According to ML-r²SCAN+rVV10 with HSE06 band edges, a gallium vacancy in GaS (No. 160) (remark: further charges may be stable) has an acceptor ionization energy (0/1-) of 0.2 eV.

According to an ML model of a learned potential, amorphous Ga62Sr34Ti4 oxide has a ρ of 4.3 g/cc.

According to ML-r²SCAN with HSE06's shift, amorphous 55Al2O3-28Nb2O5-17Ta2O5 (mol%) (remark: a learned potential made the glass; this method failed a lab check) has an estimated Tauc band gap of 4.4 eV.

According to ML-r2SCAN, the (111) facet of AlLi2Ru (No. 216) has a surface energy γ of 1.0 J/m2.

According to ML-r2SCAN, Ba8Ca4Ag7Ge (P3m1) has a plasma frequency of 1.6 eV.

According to ML-r2SCAN, amorphous As34Sb31In7Se28 (remark: a learned potential made the glass) has an εs of 29.

At the ML-r²SCAN+rVV10 with HSE06 band edges level, the fluorite CaF2(110)/cubic HfO2(110) interface shows a hole barrier from CaF2 into HfO2 of -3.3 eV.

According to ML-RPBE, the (110) facet of Be3K4O5 (No. 15) has a ΔE_H (RPBE) of 0.4 eV.

According to ML-r²SCAN+rVV10, Mo(100)/Sb2Te3 monolayer has a work of adhesion W_adh for rigid separation of 4.1 J/m2.

At the ML-r²SCAN+rVV10 level, the (111) surface of Al4Ge9SiO26 (P-1) shows a surface energy γ of 1.6 J/m2.

According to ML-r²SCAN+rVV10, Pbcm CaNb2O4(010) on Pnma BaSnO3(101) (remark: this method failed a lab check) has a work of separation of 2.2 J/m2.

At the ML-r²SCAN+rVV10 with HSE06 band edges level, a selenium vacancy in CsSe3Te (No. 14) (defect formation energy minimized over growth conditions) (remark: further charges may be stable) shows a formation energy (EF = Eg/2) of 0.4 eV.

According to ML-r2SCAN, FeNb2Pt13Ru3 (No. 81) has a plasma frequency of 3.1 eV.

According to ML-HSE06 + SOC, the InxGa1−xAs (x = 0.25)/AlP heterojunction, (110) orientation, at the in-plane lattice constant of GaP (remark: this method failed a lab check) has an electron barrier from In0.25Ga0.75As into AlP of 0.0 eV.

According to ML-r²SCAN+rVV10 with HSE06 band edges, Pcca BiGaO3(010) on Cmc21 Y3GaO6(110) has a hole barrier from BiGaO3 into Y3GaO6 of 0.7 eV.

At the ML-r2SCAN level, the amorphous ZrO2/largely disordered CaMo interface (remark: a learned potential made the glass) shows a work of adhesion Wad for rigid separation of 3.8 J/m2.